A fitted model's guesses for known or invented materials:

ML-HSE06 + spin-orbit coupling run on Al0.5625Ga0.4375As0.6875Sb0.3125/Al0.6875In0.3125As heterojunction, (001) orientation, at the in-plane lattice constant of InP (remark: this method failed a lab check) finished: hole barrier from the first layer into the second = 0.39 eV
ML-HSE06 + spin-orbit coupling run on Hg0.6875Mg0.3125Se/MgS0.625Te0.375 heterojunction, (001) orientation, at the in-plane lattice constant of In0.625Al0.375As (remark: this method failed a lab check) finished: hole barrier from the first layer into the second = 0.18 eV
ML-HSE06 + spin-orbit coupling run on Al0.1875Ga0.8125P0.875Sb0.125/GaAs0.9375P0.0625 on GaAs(001) (remark: this method failed a lab check) finished: hole barrier from the first layer into the second = -0.15 eV
ML-HSE06 + spin-orbit coupling run on CdTe/In0.8125Al0.1875Sb heterojunction, (001) orientation, at the in-plane lattice constant of CdTe (remark: this method failed a lab check) finished: hole barrier from the first layer into the second = -0.62 eV
ML-HSE06 + spin-orbit coupling run on GaAs/InAs heterojunction, (001) orientation, at the in-plane lattice constant of GaSb (remark: this method failed a lab check) finished: hole barrier from the first layer into the second = 0.32 eV
ML-HSE06 + spin-orbit coupling run on AlSb/In0.6875Ga0.3125P0.3125Sb0.6875 heterojunction, (001) orientation, at the in-plane lattice constant of InP (remark: this method failed a lab check) finished: hole barrier from the first layer into the second = -0.30 eV
ML-HSE06 + spin-orbit coupling run on Al0.75Ga0.25As/MgS heterojunction, (001) orientation, at the in-plane lattice constant of InP (remark: this method failed a lab check) finished: hole barrier from the first layer into the second = 2.21 eV
ML-HSE06 + spin-orbit coupling run on GaAs/GaAs0.875P0.125 on MgS(001) (remark: this method failed a lab check) finished: hole barrier from the first layer into the second = 0.05 eV
ML-HSE06 + spin-orbit coupling run on CdS/InAs0.375P0.625 heterojunction, (001) orientation, at the in-plane lattice constant of GaAs (remark: this method failed a lab check) finished: hole barrier from the first layer into the second = -1.27 eV
ML-HSE06 + spin-orbit coupling run on In0.6875Ga0.3125As/In0.5Ga0.5As0.5625Sb0.4375 heterojunction, (001) orientation, at the in-plane lattice constant of InP (remark: this method failed a lab check) finished: hole barrier from the first layer into the second = -0.46 eV
ML-HSE06 + spin-orbit coupling run on In0.75Ga0.25As/AlAs0.75Sb0.25 heterojunction, (001) orientation, at the in-plane lattice constant of InP (remark: this method failed a lab check) finished: hole barrier from the first layer into the second = 0.23 eV
ML-HSE06 + spin-orbit coupling run on GaAs0.1875Sb0.8125/GaAs0.125Sb0.875 heterojunction, (110) orientation, at the in-plane lattice constant of InP0.5Sb0.5 (remark: this method failed a lab check) finished: hole barrier from the first layer into the second = -0.01 eV
ML-HSE06 + spin-orbit coupling run on GaAs0.5625Sb0.4375/In0.4375Al0.5625As0.9375Sb0.0625 heterojunction, (001) orientation, at the in-plane lattice constant of CdSe (remark: this method failed a lab check) finished: hole barrier from the first layer into the second = 0.54 eV
ML-HSE06 + spin-orbit coupling run on Al0.9375Ga0.0625As/Ge0.96875Sn0.03125 on GaAs(110) (remark: this method failed a lab check) finished: hole barrier from the first layer into the second = -1.29 eV
ML-HSE06 + spin-orbit coupling run on Zn0.75Mg0.25Se0.25Te0.75/Si0.96875Ge0.03125 heterojunction, (001) orientation, at the in-plane lattice constant of Al0.1875Ga0.8125Sb (remark: this method failed a lab check) finished: hole barrier from the first layer into the second = -0.60 eV
ML-HSE06 + spin-orbit coupling run on AlSb/In0.875Al0.125As0.25P0.75 on InP(001) (remark: this method failed a lab check) finished: hole barrier from the first layer into the second = 0.83 eV